Values estimated by a neural network for real and hypothetical materials (not simulated directly):

Within ML-r2SCAN+rVV10, ordered K1.5Na1.5Ca2SbS6 (#18) is found to have an ε(0) of 9.7.